| Crystal | Symmetry | Method | Log moment slope with log volume |
|---|---|---|---|
| K5CoP4O13 | Pm-3m | ML-r²SCAN+U | -0.01 |
| CaIn3Fe4O12 | Pm | ML-r²SCAN+U | 0.16 |
| Mn2TiGa2 | P4/mbm | ML-DFT (r2SCAN) | 1.08 |
| MgV4(SO4)6 | P-1 | ML-r²SCAN+U | 0.06 |
| KCrCu3Ag4F14 | P21/c | ML-r²SCAN+U | 0.04 |
| YFeSc2O6 | R3 | ML-r²SCAN+U | 0.06 |
| TiFe4N2 | P42/mnm | ML-DFT (r2SCAN) | 1.06 |
| CoAu3Ga2 | P4/mmm | ML-DFT (r2SCAN) | 0.68 |
| Mn5Al11Fe3Ni6 | Cm | ML-DFT (r2SCAN) | 1.18 |
| Pb2V5O12 | P2/c | ML-r²SCAN+U | 0.16 |
| Co2HfGa3 | P-6m2 | ML-DFT (r2SCAN) | 4.65 |
| Zn2MnSbO6 | I4/mmm | ML-r²SCAN+U | 0.21 |
| Zr6Mn2FeNiPd12 | I422 | ML-DFT (r2SCAN) | 0.51 |
| Mg2Co(ScO3)2 | C2/m | ML-r²SCAN+U | 0.02 |
| CuY2Nb2 | P4/mbm | ML-DFT (r2SCAN) | 3.59 |
| CoNiN | Pnma | ML-DFT (r2SCAN) | 2.36 |